Estimates for ideal, clean interfaces

Within ML-r2SCAN+rVV10, P3221 SiO2(10-10) on R-3m RbTbS2(10-14) is found to have a work of separation of 1.46 J/m².
Within ML-r2SCAN+rVV10, LaRh2 (100) on top of TiAl3 (001) is found to have a work of separation of 4.18 J/m².
KTaO3 (110) on top of NaInS2 (10-14) was studied in ML-r2SCAN+rVV10, where its work of separation equals 0.6 J/m².
polar orthorhombic hafnia-structured HfO2 (110) with a K (110) overlayer was studied in ML-r2SCAN+rVV10 (remark: this method failed a lab check: a work of adhesion's change between two substrates), where its work of separation equals 0.7 J/m².
Within ML-r2SCAN+rVV10, Ta3B2 (100) on top of AgInSe2 (101) (remark: this method failed a lab check: work of separation) is found to have a work of separation of 2.52 J/m².
Re(0001) on Al-ended Ti3AlC2(0001) (312 MAX structure) was studied in ML-r2SCAN+rVV10 (remark: this method has passed no lab check, and failed one on pairs that react), where its work of separation equals 4.16 J/m².
Ni (110) on top of Bi2Ir2O7 (111) was studied in ML-r2SCAN+rVV10, where its work of separation equals 2.49 J/m².
P4mm PbTiO3(210) on Fm-3m LiBr(100) was studied in ML-r2SCAN+rVV10, where its work of separation equals 0.92 J/m².
HfB2 (0001) on top of BiTi8O7 (010) was studied in ML-r2SCAN+rVV10, where its work of separation equals 3.49 J/m².
HfRu (100) on top of FeAl6 (001) was studied in ML-r2SCAN+rVV10, where its work of separation equals 5.05 J/m².
Fm-3m Cs2TeCl6(110) on Fm-3m Na2Te(110) was studied in ML-r2SCAN+rVV10, where its work of separation equals 0.26 J/m².
Within ML-r2SCAN+rVV10, PbTi3O7 (001) on top of ZnSb2O6 (100) is found to have a work of separation of 0.76 J/m².
Within ML-r2SCAN+rVV10, P63/mmc Nd(0001) on I4/mcm Hf2Si(101) is found to have a work of separation of 2.64 J/m².
Within ML-r2SCAN+rVV10, LuN (100) on top of Na2HgO2 (110) is found to have a work of separation of 1.01 J/m².
Within ML-r2SCAN+rVV10, Fm-3m LiF(100) on Fm-3m SrSe(100) is found to have a work of separation of 0.33 J/m².
Within ML-r2SCAN+rVV10, CaTi2O4 (001) on top of InSb (111)A (remark: this method failed a lab check: work of separation) is found to have a work of separation of 1.06 J/m².
WB2 (0001) on top of GeSe (100) was studied in ML-r2SCAN+rVV10 (remark: this method failed a lab check: work of separation), where its work of separation equals 2.66 J/m².
V3Ge (110) on top of HfW2 (111) was studied in ML-r2SCAN+rVV10, where its work of separation equals 5.79 J/m².
Within ML-r2SCAN+rVV10, NiSi (111) on top of Al (111) is found to have a work of separation of 3.08 J/m².
Within ML-r2SCAN+rVV10, InTe (111) on top of Ba5Ta4O15 (0001) (remark: this method failed a lab check: work of separation) is found to have a work of separation of 0.36 J/m².
ZrPtGe (100) on top of LaRh (010) was studied in ML-r2SCAN+rVV10, where its work of separation equals 2.55 J/m².
Mg (0001) on top of CaTa4O11 (11-20) was studied in ML-r2SCAN+rVV10 (remark: this method failed a lab check: work of separation), where its work of separation equals 1.43 J/m².
Within ML-r2SCAN+rVV10, I4/mmm Pt2Si(112) on Fd-3m NdMg2(111) is found to have a work of separation of 3.34 J/m².
Cmcm VB(010) on P63/mmc Tb(0001) was studied in ML-r2SCAN+rVV10, where its work of separation equals 3.9 J/m².
Fm-3m Pt(111) on Fd-3m LuRh2(110) was studied in ML-r2SCAN+rVV10, where its work of separation equals 4.41 J/m².
Within ML-r2SCAN+rVV10, Hf2S (0001) on top of Ba2CaWO6 (101) (remark: this method failed a lab check: work of separation) is found to have a work of separation of 0.84 J/m².
Within ML-r2SCAN+rVV10, brookite-structured TiO2 (001) with an Y (0001) overlayer (remark: this method failed a lab check: a work of adhesion's change between two substrates) is found to have a work of separation of 2.81 J/m².
Fd-3m ZnAl2S4(100) on P-4m2 InGaAs2(100) [zincblende (110)] was studied in ML-r2SCAN+rVV10, where its work of separation equals 0.76 J/m².
Within ML-r2SCAN+rVV10, TaNi3 (001) on top of Ti2O3 (0001) is found to have a work of separation of 2.65 J/m².
Fm-3m Na2S(110) on Pmn21 Ag3PS4(100) was studied in ML-r2SCAN+rVV10, where its work of separation equals 0.75 J/m².
R-3m SrSn2As2(0001) on Cmc21 Cs2Se3(110) was studied in ML-r2SCAN+rVV10 (remark: this method failed a lab check: work of separation), where its work of separation equals 0.37 J/m².
Within ML-r2SCAN+rVV10, MnIr (112) on top of TlInS2 (0001) (remark: this method failed a lab check: work of separation) is found to have a work of separation of 1.02 J/m².